Machine-learning estimates, not calculations

{"compound": "Pu2C3-type Y2C3(100)/orthorhombic PdSe2(001)", "method": "surrogate r²SCAN+rVV10", "remark": "this method failed a lab check: work of separation", "interfacial work of separation [J m-2]": 2.2}
{"compound": "interface between Sr(111) and Si-terminated 312 MAX-structured Ti3SiC2(0001)", "method": "surrogate r²SCAN+rVV10", "remark": "this method has passed no lab check, and failed one on pairs that react", "interfacial work of separation [J m-2]": 2.3}